tetragonal Ga2TeSe2 in I4_1md by ML-r²SCAN+rVV10 -> m_e* (∥ ab) 0.41 mₑ
hexagonal Cs3Rh2Cl9 in P6_3/mmc by ML-r²SCAN+rVV10 -> m_e* (∥ ab) 2.66 mₑ